Surrogate-model predictions

Calculations on a LaNi2 (111) (Fd-3m)/BaAl2O4 (0001) (P6322) stack with ML-r²SCAN+rVV10 (remark: this method failed a lab check: work of separation) yield an interfacial work of separation of 2.47 J m⁻².
Calculations on a Ta (111) (Im-3m)/Sc5Si3 (0001) (P63/mcm) stack with ML-r²SCAN+rVV10 yield an interfacial work of separation of 4.09 J m⁻².
With ML-r²SCAN+rVV10, we obtain for F-43m AlSb(110) on R-3m AgScO2(01-12) an interfacial work of separation of 0.64 J m⁻².
Calculations on Sn-ended 211 MAX-type Ti2SnC (0001) with a Zn (0001) overlayer with ML-r²SCAN+rVV10 (remark: this method has passed no lab check, and failed one on pairs that react) yield an interfacial work of separation of 1.13 J m⁻².
Calculations on an Al (111) (Fm-3m)/TiS3 (001) (P21/m) stack with ML-r²SCAN+rVV10 (remark: this method failed a lab check: work of separation) yield an interfacial work of separation of 0.82 J m⁻².
Calculations on P-62m TaN(10-10) on Cmcm SnSe(111) with ML-r²SCAN+rVV10 (remark: this method failed a lab check: work of separation) yield an interfacial work of separation of 2.26 J m⁻².
With ML-r²SCAN+rVV10, we obtain for a PdCu3 (111) (Pm-3m)/Ga4GeO8 (20-1) (C2/m) stack (remark: this method failed a lab check: work of separation) an interfacial work of separation of 0.75 J m⁻².
With ML-r²SCAN+rVV10, we obtain for an IrO2 (101) (P42/mnm)/CaSnO3 (010) (Pnma) stack (remark: this method failed a lab check: work of separation) an interfacial work of separation of 1.71 J m⁻².
With ML-r²SCAN+rVV10, we obtain for a Ru (0001) (P63/mmc)/Sc2C (10-10) (P-3m1) stack an interfacial work of separation of 3.25 J m⁻².
Calculations on Pm-3m KMgF3(100) on Pm-3m SrTiO3(110) with ML-r²SCAN+rVV10 yield an interfacial work of separation of 0.77 J m⁻².
Calculations on a NbIr3 (110) (Pm-3m)/NiB (111) (Cmcm) stack with ML-r²SCAN+rVV10 yield an interfacial work of separation of 4.49 J m⁻².
Calculations on a Pr2O2S (01-11) (P-3m1)/AlN (10-10) (P63mc) stack with ML-r²SCAN+rVV10 yield an interfacial work of separation of 1.41 J m⁻².
With ML-r²SCAN+rVV10, we obtain for a NdPO4 (010) (P21/c)/TiNb3O6 (10-11) (R-3) stack an interfacial work of separation of 1.25 J m⁻².
With ML-r²SCAN+rVV10, we obtain for a Nb4N5 (100) (I4/m)/PtS2 (0001) (P-3m1) stack (remark: this method failed a lab check: work of separation) an interfacial work of separation of 1.06 J m⁻².
With ML-r²SCAN+rVV10, we obtain for an Ir (100) (Fm-3m)/BaCu2O2 (001) (I41/amd) stack (remark: this method failed a lab check: work of separation) an interfacial work of separation of 1.84 J m⁻².
Calculations on Cmcm CrB(111) on Fm-3m Na2O(111) with ML-r²SCAN+rVV10 (remark: this method failed a lab check: work of separation) yield an interfacial work of separation of 0.63 J m⁻².